Surrogate-model predictions

surrogate HSE06 predicts that In on the Hf sublattice as a nearest neighbour of La on the Hf sublattice in ferroelectric orthorhombic HfO2 has a complex binding energy with E_F at mid-gap of -0.09 eV.
estimated HSE06 gives Be occupying one Al site in the first coordination shell of an interstitial Li atom in sapphire (Al2O3) an energy gain upon Be_Al(-1) + Li_i(+1) → Be_Al–Li_i(0) of 1.03 eV.
ML-HSE06 gives the F_C-Hf_Si complex in 4H-SiC (P63mc) (remark: shallow levels aren't counted) a ε(0/-1) − E_V of 2.78 eV.
ML-estimated HSE06 gives Y on Zr's site next to interstitial Cl in monoclinic ZrO2 (remark: shallow levels aren't counted) a ε(+1/0) above the valence band maximum of 0.77 eV.